According to ML-r²SCAN with HSE06 band edges, RuZn3 on AlN(0001) (remark: this method failed a lab check) has a barrier height ΦBn of 2.68 eV. At the ML-r²SCAN with HSE06 band edges level, 4H-SiC(000-1) covered by Hf2Ga3 (remark: this method failed a lab check) shows a barrier height ΦBn of 1.34 eV. According to ML-r²SCAN with HSE06 band edges, Si(111) covered by NbNi3, with segregated Ge (remark: this method failed a lab check) has a barrier height ΦBn of 0.53 eV. According to ML-r²SCAN with HSE06 band edges, c-BN(001) covered by Re (remark: this method failed a lab check) has a barrier height ΦBn of 3.34 eV.